Estimates, from a fitted model

For each compound: ML-estimated characteristic Debye temperature [K]; ML-estimated highest phonon frequency [cm⁻¹]; ML-estimated volume per atom [Å^3]
Be2SnO4: 670, 955, 9.4
Ga9La3Pd4Rh: 290, 241, 18.5
Ba3CoTeRhO8: 330, 688, 14.2
hexagonal FeNb3Os6 (P6322, No. 182): 350, 275, 14.9
Na0.88Nb3O0.45N3.55: 490, 736, 11.5
Sr3GeCoO6: 390, 742, 14.2
Nb0.65Zr0.35: 200, 231, 19.8
LaCu0.4S0.4Te1.6: 220, 243, 28
YbSi2: 360, 402, 18.3
Li2Au3P: 180, 363, 16.2
hexagonal Nb2In (P63/mmc, No. 194): 330, 245, 18.8
K6Ga6Co3Bi7: 160, 293, 30
TiInPt: 260, 224, 17.9
Ca3Cr2Pb3O12: 270, 897, 15.8
Li3Zn2NbO6: 500, 738, 9.8
CeCuAs2: 270, 206, 20